Surrogate-model predictions

Within ML-predicted HSE06, a nearest-neighbor pair of P on the W site and an Al_W substitution in bulk 2H-WSe2 is found to have a binding energy (attraction positive) for Al_W(-1) + P_W(0) → Al_W–P_W(-1) of 0.65 eV.